Q: What does ML-r²SCAN+rVV10 give for glassy silicon aluminum calcium oxide (Si0.53Al0.35Ca0.12O1.705) (remark: a learned potential made the glass)?
A: The mean coordination of the cations is 4.3.